ML-r2SCAN+rVV10 predicts that non-crystalline (HfO<sub>2</sub>)<sub>0.543</sub>(B<sub>2</sub>O<sub>3</sub>)<sub>0.235</sub>(TiO<sub>2</sub>)<sub>0.222</sub> (remark: a learned potential made the glass) has a density of 6.02 g/cm³.